Approximate values from a learned model for materials that may not exist (not simulated directly).

According to ML-r2SCAN+rVV10, CrSiTe4 [C2/m, No. 12] has a Poisson ratio (ν) of 0.33.
According to ML-r²SCAN, Ti3CrMo2Pt4 [Amm2, No. 38] has a Poisson ratio (ν) of 0.31.
According to ML-r²SCAN, CaY4MgPd8 [P222, No. 16] has a Poisson ratio (ν) of 0.35.
At the ML-r²SCAN level, Y4RhIr [C2/c] shows a Poisson ratio (ν) of 0.37.
According to ML-r²SCAN, Ca2Mg3Ga2 [C2/m, No. 12] has a Poisson ratio (ν) of 0.25.
At the ML-r²SCAN level, Mg2TiZn [P4/mmm, No. 123] shows a Poisson ratio (ν) of 0.23.
According to ML-r²SCAN, Th2Zn3InB4Au4 [P4/mmm, No. 123] has a Poisson ratio (ν) of 0.31.
At the ML-r²SCAN level, Al4PdCuGa2 [R-3m, No. 166] shows a Poisson ratio (ν) of 0.32.
According to ML-r²SCAN, BaCo2Ga5 [Immm, No. 71] has a Poisson ratio (ν) of 0.21.
At the ML-r²SCAN level, LaMg7 [Fm-3m, No. 225] shows a Poisson ratio (ν) of 0.28.
At the ML-r²SCAN level, La2Mg2Al3Zn2Ge3 [P4/mmm, No. 123] shows a Poisson ratio (ν) of 0.28.
According to ML-r²SCAN, ZrGa7Co3Rh10 [P4/mmm, No. 123] has a Poisson ratio (ν) of 0.32.
At the ML-r²SCAN level, Sr2MgCo4Fe3 [P-4m2, No. 115] shows a Poisson ratio (ν) of 0.29.
According to ML-r²SCAN, SrCu6Al6 [Immm, No. 71] has a Poisson ratio (ν) of 0.23.
At the ML-r2SCAN+U level, SnCoWO4 [Pm, No. 6] shows a Poisson ratio (ν) of 0.28.
At the ML-r2SCAN+rVV10 level, Ag2HgSnTe4 [I-42m] shows a Poisson ratio (ν) of 0.37.
At the ML-r²SCAN level, Cs3Sb5O9 [P31m, No. 157] shows a Poisson ratio (ν) of 0.26.
At the ML-r2SCAN+U level, K6CoAg2O6 [P6_3cm, No. 185] shows a Poisson ratio (ν) of 0.31.
According to ML-r²SCAN, Y4Sc15Cr21Si28Ni7 [P4/mbm, No. 127] has a Poisson ratio (ν) of 0.19.
At the ML-r²SCAN level, Y6Ag2Ru3O13F4 [I4mm, No. 107] shows a Poisson ratio (ν) of 0.32.
According to ML-r²SCAN, Ba2Sc8Ti3Cu10Au [Pbcm, No. 57] has a Poisson ratio (ν) of 0.31.
According to ML-r2SCAN+U, NaMn3V4S12 [C2/m, No. 12] has a Poisson ratio (ν) of 0.26.
According to ML-r²SCAN, Tb6ZnAu2 [P-62m] has a Poisson ratio (ν) of 0.36.
At the ML-r²SCAN level, ScTa5Ba4 [P-62c, No. 190] shows a Poisson ratio (ν) of 0.29.